Crystal & Space group & Case & Theory & Remark & Result \\
\hline
Ca$_6$AlO$_8$ & Fm$\bar{3}$m & - & ML-r2SCAN & without LO-TO splitting & highest zone-center phonon frequency 550 cm⁻¹ \\
PbTiO$_4$ & Cmmm & - & ML-r2SCAN+rVV10 & - & predicted band gap 1.40 eV \\
interface of Zn$_{0.875}$Cd$_{0.125}$S$_{0.625}$Te$_{0.375}$ with In$_{0.125}$Ga$_{0.875}$As$_{0.75}$P$_{0.25}$, coherently strained to (001)-oriented GaAs & - & - & ML-HSE06+SOC & this method failed a lab check & hole barrier from the first layer into the second -0.33 eV \\
In0.3125Ga0.6875As0.3125Sb0.6875/In0.0625Al0.9375Sb on InP(001) & - & - & ML-HSE06+SOC & this method failed a lab check & electron barrier from the first layer into the second 0.36 eV \\
Fe$_2$CoRhN & P4/mmm & (110)-oriented surface & ML-r2SCAN & - & work function 4.21 eV \\
Cu$_4$Fe$_3$Ga$_2$ & R$\bar{3}$m & (0001)-oriented surface & ML-r2SCAN & - & surface energy 1.55 J/m² \\
FrCo(HHfO$_2$)$_3$ & P3 & - & ML-HSE06 & - & electronic permittivity 3.70 \\
PtGa$_2$ contact on AlP(110) & - & - & ML-r2SCAN with HSE06 band edges & this method failed a lab check & electron barrier 0.93 eV \\
LiMnV5CdO14 & Cm & - & ML-r2SCAN+U and HSE06 & - & electronic permittivity 4.63 \\
ZnFe$_4$SiNiSnO$_{12}$ & R3m & - & ML-r2SCAN+U & - & hole mass 4.6 m_e \\
VFe$_4$SiSn$_2$ & I4/mcm & - & ML-r2SCAN & - & bulk modulus 112 GPa \\
KTlZrS$_3$ & P2$_1$/m & $\mathrm{V_{S}}^{0}$, S-rich conditions & ML-HSE06+D3 & - & formation energy 3.29 eV \\
amorphous aluminum strontium silicon oxynitride (Al$_{0.68}$Sr$_{0.24}$Si$_{0.08}$O$_{0.638}$N$_{0.522}$) & - & - & ML-r2SCAN+rVV10 & a learned potential made the glass & Young's modulus 131 GPa \\
SrLa$_2$Mg$_3$Al$_{12}$ & F$\bar{4}$3m & - & ML-r2SCAN & - & predicted band gap 0.00 eV \\
RbDyO$_2$ & R$\bar{3}$m & - & ML-HSE06 & - & electronic permittivity 3.33 \\
Ca$_2$Be$_3$As$_4$Rh$_6$ & P4/mmm & - & ML-r2SCAN & - & mean linear thermal expansion at 300 K 11.3 ppm/K \\
Ge3Nb4O16 & I-43m & - & ML-HSE06 & - & predicted band gap 4.95 eV \\
amorphous Np28As11Si11Se50 & - & - & ML-r2SCAN+rVV10 & a learned potential made the glass & formation energy -1.00 eV/atom \\
Rb$_2$NaAlF$_6$ & Fm$\bar{3}$m & - & ML-r2SCAN & - & mean lattice thermal conductivity with one isotope of each element at 300 K by the Boltzmann equation in r2SCAN 2.74 W/(m K) \\
Sr3Ge4P6 & P21/m & (10-1) surface, from the bulk band edges & ML-r2SCAN & - & ionization potential 3.34 eV \\
CaPd(PO$_4$)$_2$ & Pm & - & ML-r2SCAN & - & electronic permittivity by r2SCAN 4.58 \\
Cu$_{16}$MgGa$_6$SnB$_8$S$_{32}$ & P$\bar{4}$ & - & ML-r2SCANh & - & predicted band gap 1.84 eV \\
Hf$_2$TaSi$_2$ & P4/mbm & - & ML-r2SCAN & - & formation energy -0.83 eV per atom \\
Zn$_4$Se$_3$O & R3m & T = 300 K & ML-r2SCAN & - & isotopically pure lattice thermal conductivity 8.3 W/(m K) \\
orthorhombic Al$_2$TiO$_5$(010) on cubic SrTiO$_3$(100), lattice match 2 & - & - & ML-r2SCAN+rVV10 with HSE06 band edges & - & valence offset (film less substrate) -0.99 eV \\
NaP & P2$_1$2$_1$2$_1$ & $\mathrm{Se_{P}}$ & ML-r2SCAN with HSE06 band edges & further charges may be stable & transition level above valence band (0/-1) 1.02 eV \\
C$_{16}$H$_{14}$CaO$_8$ & Pc & - & ML-r2SCAN & - & static dielectric constant 4.50 \\
AuSn contact on AlGaN$_2$(000$\bar{1}$) & - & - & ML-r2SCAN with HSE06 band edges & this method failed a lab check & electron barrier 2.27 eV \\
BaSr$_7$MnZr$_7$O$_{24}$ & P2$_1$/c & (001)-oriented surface & ML-r2SCAN & - & surface energy 1.21 J/m² \\
interface of Si$_{1-x}$Ge$_x$ (x = 0.84375) with Si, coherently strained to (001)-oriented Si$_{0.5}$Ge$_{0.5}$ & - & - & ML-HSE06+SOC & this method failed a lab check & hole barrier from the first layer into the second 0.63 eV \\
CsNbWO$_5$F$_2$ & P$\bar{1}$ & - & ML-HSE06 & - & predicted band gap 4.30 eV \\
AlFe2Sb3O12 & P213 & neutral O vacancy, O-rich & ML-r2SCAN & - & formation energy 3.20 eV \\